Estimated by a model fitted to DFT

Pm-3m UO3(110) on Pnma LaRhO3(001) | surrogate r2SCAN+rVV10 | work of separation: 2.59 J/m²
ScF$_{3}$(100)/BiOCl(001) interface | surrogate r2SCAN+rVV10 | work of separation: 0.43 J/m²
Sr(10$\bar{1}$0)/Re(0001) interface | surrogate r2SCAN+rVV10 | work of separation: 2.26 J/m²
Sc$_{2}$C(0001)/SnO$_{2}$(101) interface | surrogate r2SCAN+rVV10 (remark: this method failed a lab check: work of separation) | work of separation: 5.31 J/m²
α-W(110)/YGa$_{2}$(11$\bar{2}$0) interface | surrogate r2SCAN+rVV10 | work of separation: 3.58 J/m²
Pt(110)/YMg(100) interface | surrogate r2SCAN+rVV10 | work of separation: 5.49 J/m²
Pnna GeAsSe(001) on P4/nmm BiOF(001) | surrogate r2SCAN+rVV10 | work of separation: 0.31 J/m²
R-3m RbLaSe2(0001) on C2/m Ga4GeO8(20-1) | surrogate r2SCAN+rVV10 | work of separation: 0.49 J/m²
Mo$_{3}$Ga(100)/NiAl(111) interface | surrogate r2SCAN+rVV10 | work of separation: 4.39 J/m²
R-3m SmSI(0001) on Fm-3m Rb2O(111) | surrogate r2SCAN+rVV10 | work of separation: 0.45 J/m²
RuO$_{2}$(100)/La$_{2}$O$_{2}$Te(103) interface | surrogate r2SCAN+rVV10 (remark: this method failed a lab check: work of separation) | work of separation: 1.48 J/m²
WP$_{2}$(010)/TmMg(110) interface | surrogate r2SCAN+rVV10 | work of separation: 3.14 J/m²
AlSb(110)/CuAlS$_{2}$(110) interface | surrogate r2SCAN+rVV10 | work of separation: 0.59 J/m²
TiSi$_{2}$(010) (Fddd)/Ni$_{3}$P(101) interface | surrogate r2SCAN+rVV10 | work of separation: 3.56 J/m²
Fe$_{4}$N(100)/Zr$_{3}$Si(100) interface | surrogate r2SCAN+rVV10 | work of separation: 3.74 J/m²
B(10$\bar{1}$1)/Si$_{2}$N$_{2}$O(010) interface | surrogate r2SCAN+rVV10 | work of separation: 3.89 J/m²
Li(111)/Ni$_{3}$Si(110) interface | surrogate r2SCAN+rVV10 | work of separation: 2.72 J/m²
I-42d CaGeN2(001) on I41/a BaWO4(001) | surrogate r2SCAN+rVV10 | work of separation: 1.2 J/m²
P-3m1 PtSe2(0001) on P6/mmm SrAg5(11-21) | surrogate r2SCAN+rVV10 | work of separation: 1.04 J/m²
TiGa$_{3}$(001)/cubic CdS(110) interface | surrogate r2SCAN+rVV10 (remark: this method failed a lab check: work of separation) | work of separation: 1.41 J/m²
InP(110)/LaNbO$_{4}$(010) interface | surrogate r2SCAN+rVV10 | work of separation: 0.42 J/m²
I4/mcm Zr2Ni(101) on Cmcm KCuO2(110) | surrogate r2SCAN+rVV10 (remark: this method failed a lab check: work of separation) | work of separation: 4.91 J/m²
Fm-3m TiN(100) on Fm-3m LaSb(100) | surrogate r2SCAN+rVV10 | work of separation: 0.91 J/m²
Nb(100)/cubic La(110) interface | surrogate r2SCAN+rVV10 | work of separation: 2.68 J/m²
Cd(0001)/Cu(100) interface | surrogate r2SCAN+rVV10 | work of separation: 2.23 J/m²
B(01$\bar{1}$2)/Sr$_{2}$Ge(100) interface | surrogate r2SCAN+rVV10 | work of separation: 2.02 J/m²
I41md NbP(001) on Pm-3n Nb3Pt(100) | surrogate r2SCAN+rVV10 | work of separation: 4.79 J/m²
Ti$_{3}$B$_{4}$(001)/LaFeO$_{3}$(100) interface | surrogate r2SCAN+rVV10 (remark: this method failed a lab check: work of separation) | work of separation: 2.79 J/m²
Ru$_{2}$B$_{3}$(10$\bar{1}$0)/FeAl$_{6}$(100) interface | surrogate r2SCAN+rVV10 | work of separation: 3.46 J/m²
I4/mmm NbPd3(101) on Fm-3m SrTe(100) | surrogate r2SCAN+rVV10 (remark: this method failed a lab check: work of separation) | work of separation: 1.4 J/m²
Cu$_{2}$GeTe$_{3}$(010)/AlSb(100) interface | surrogate r2SCAN+rVV10 (remark: this method failed a lab check: work of separation) | work of separation: 0.8 J/m²
FeAl$_{6}$(111)/Rb$_{2}$O(110) interface | surrogate r2SCAN+rVV10 (remark: this method failed a lab check: work of separation) | work of separation: 1.6 J/m²